Surrogate-model predictions for materials that may not exist (not calculations).

We ran ML-hybrid DFT (HSE06) on Sc₂O₂S (scandium oxysulfide) (P6₃/mmc) and found that its electronic permittivity is 5.30.
We ran ML-DFT (r2SCAN) on C₃H₇N₉O (Cmce) and found that its electronic permittivity by r2SCAN is 2.71.
When HoBiS₃ (R3c) is calculated with ML-DFT (r2SCAN), the electronic permittivity is 8.3.
When SbBO₄ (P2₁/m) is calculated with ML-r2SCAN and r2SCAN+rVV10, the electronic permittivity is 3.67.
When Mn₂Al₂Fe₂MoO₁₀ (P4/mbm) is calculated with ML-hybrid DFT (HSE06), the electronic permittivity is 4.78.
We ran ML-DFT (r2SCAN) on HgBe₂Se₃ (Imm2) and found that its electronic permittivity by r2SCAN is 7.05.
When Ag₂BeSnTe₄ (I4̄) is calculated with ML-DFT (r2SCAN), the electronic permittivity by r2SCAN is 10.6.
We ran ML-DFT (r2SCAN) on Cu₃TaTeSe₂S (Cm) and found that its electronic permittivity by r2SCAN is 6.92.
We ran ML-HSE06, on the structure from r2SCAN+rVV10 on LiErSrBr₆ (P312) and found that its electronic permittivity in HSE06 is 3.09.
When Bi₂Si₂O₇ (C2/m) is calculated with ML-PBE0, the electronic permittivity is 3.71.
We ran ML-DFT (r2SCAN) on Cu₂SiS₃ (P4₂/mnm) and found that its electronic permittivity by r2SCAN is 7.42.
We ran ML-hybrid DFT (HSE06) on FrCdAsO₄ (P2₁/c) and found that its electronic permittivity is 2.82.
We ran ML-hybrid DFT (HSE06) on Zn3MoO6 (Pban) and found that its electronic permittivity is 4.67.
When La₂ZnMnO₆ (P2₁/m) is calculated with ML-hybrid DFT (HSE06), the electronic permittivity is 5.42.
We ran ML-DFT (r2SCAN) on Sr₉Zn₃Sb₄N₄ (Pm3̄m) and found that its electronic permittivity by r2SCAN is 8.6.
We ran ML-DFT (r2SCAN) on Na₃WN₃ (Cc) and found that its electronic permittivity by r2SCAN is 4.30.